Surrogate-model predictions

formula; theory; remark; result
Fm-3m Ir(111)/P4_2/mnm Ti2N(111) interface; ML-estimated r²SCAN+rVV10; -; work of separation (WoS) 5.61 J/m^2
R32 Ni3S2(10-11)/Fm-3m Cu(111) interface; ML-estimated r²SCAN+rVV10; -; work of separation (WoS) 1.95 J/m^2
Pm-3m ScPd3(100) on P42/mnm IrO2(110); ML-estimated r²SCAN+rVV10; -; work of separation (WoS) 3.85 J/m^2
Fm-3m ScB12(111)/P6_3mc BeO(0001)A interface; ML-estimated r²SCAN+rVV10; this method failed a lab check: work of separation; work of separation (WoS) 3.1 J/m^2
Pm-3m ScAl3(110)/P-4m2 Ga2AsP(100) [zincblende (110)] interface; ML-estimated r²SCAN+rVV10; this method failed a lab check: work of separation; work of separation (WoS) 2.01 J/m^2
C2/m CuAl(10-1)/Pm-3m LuMg(110) interface; ML-estimated r²SCAN+rVV10; -; work of separation (WoS) 2.68 J/m^2
P63/mmc Ti2AlC(0001) on P-3m1 La2O3(0001); ML-estimated r²SCAN+rVV10; this method failed a lab check: work of separation; work of separation (WoS) 2.25 J/m^2
I4/mmm WSi2(110)/Fm-3m Ca(111) interface; ML-estimated r²SCAN+rVV10; -; work of separation (WoS) 2.3 J/m^2
Fm-3m Al(110) on P63/mmc Hf3Al3C5(0001); ML-estimated r²SCAN+rVV10; -; work of separation (WoS) 2.03 J/m^2
P6_3/mmc WB2(0001)/Fd-3m YNi2(111) interface; ML-estimated r²SCAN+rVV10; -; work of separation (WoS) 4.59 J/m^2
NiAl(110) on Nb2O5(111) (B-type pentoxide structure); ML-estimated r²SCAN+rVV10; this method failed a lab check: a work of adhesion's change between two substrates; interfacial cleavage energy 1.07 J/m^2
Pm-3m VIr3(110)/Fm-3m Rh(100) interface; ML-estimated r²SCAN+rVV10; -; work of separation (WoS) 5.75 J/m^2
P6_3/mmc Ti(0001)/Cmcm HfTe5(010) interface; ML-estimated r²SCAN+rVV10; -; work of separation (WoS) 2.1 J/m^2
In(101) on HfGeO4(001) (scheelite structure); ML-estimated r²SCAN+rVV10; this method failed a lab check: a work of adhesion's change between two substrates; interfacial cleavage energy 0.46 J/m^2
Pmmn TaNi3(010)/I-42d AgInTe2(110) interface; ML-estimated r²SCAN+rVV10; this method failed a lab check: work of separation; work of separation (WoS) 2.49 J/m^2
Cmcm YGe(010)/Fm-3m CeO2(111) interface; ML-estimated r²SCAN+rVV10; this method failed a lab check: work of separation; work of separation (WoS) 2.07 J/m^2
Fm-3m NdSb(100)/R-3m TlBiTe2(10-14) interface; ML-estimated r²SCAN+rVV10; this method failed a lab check: work of separation; work of separation (WoS) 0.92 J/m^2
Pm-3m CoGa(110)/Pnma SrSnO3(001) interface; ML-estimated r²SCAN+rVV10; this method failed a lab check: work of separation; work of separation (WoS) 1.55 J/m^2
Fm-3m ScB12(111) on Pm-3m PrCd(100); ML-estimated r²SCAN+rVV10; -; work of separation (WoS) 3.96 J/m^2
P6_3/mmc InGaO3(0001)/Aem2 Bi2TeO5(100) interface; ML-estimated r²SCAN+rVV10; -; work of separation (WoS) 0.64 J/m^2
Pnma HfSi(210)/Fd-3m YIr2(100) interface; ML-estimated r²SCAN+rVV10; -; work of separation (WoS) 4.17 J/m^2
Pm-3m SrMg(111) on P-421c Pd4S(001); ML-estimated r²SCAN+rVV10; -; work of separation (WoS) 3.36 J/m^2
I4/mcm Co2B(101) on Im-3m Ta(100); ML-estimated r²SCAN+rVV10; -; work of separation (WoS) 5.22 J/m^2
Pm-3m VTc(111)/R-3m RbNdO2(0001) interface; ML-estimated r²SCAN+rVV10; this method failed a lab check: work of separation; work of separation (WoS) 0.61 J/m^2
I4/mmm In(101) on Im-3m Cs(100); ML-estimated r²SCAN+rVV10; -; work of separation (WoS) 0.79 J/m^2
Fd-3m LaPt2(110)/P6_3/mmc Cd(0001) interface; ML-estimated r²SCAN+rVV10; -; work of separation (WoS) 2.07 J/m^2
Cmcm ScSi(010) on P4/mbm V3B2(201); ML-estimated r²SCAN+rVV10; -; work of separation (WoS) 3.06 J/m^2
Fm-3m NaF(100)/C2/c BiVO4(010) interface; ML-estimated r²SCAN+rVV10; -; work of separation (WoS) 0.4 J/m^2
Bi(0001) on a Li2O(111) (antifluorite type) substrate; ML-estimated r²SCAN+rVV10; this method failed a lab check: a work of adhesion's change between two substrates; interfacial cleavage energy 0.27 J/m^2
P6_3/mmc V2GaC(0001)/Pm-3n Nb3Au(100) interface; ML-estimated r²SCAN+rVV10; -; work of separation (WoS) 4.72 J/m^2
Pd(111) on a Zr-ended SrZrO3(010) (orthorhombic perovskite type) substrate; ML-estimated r²SCAN+rVV10; this method failed a lab check: a work of adhesion's change between two substrates; interfacial cleavage energy 1.44 J/m^2
P6_3/mmc Ti2InN(0001)/R-3m Ge4As2Te7(0001) interface; ML-estimated r²SCAN+rVV10; this method failed a lab check: work of separation; work of separation (WoS) 2.37 J/m^2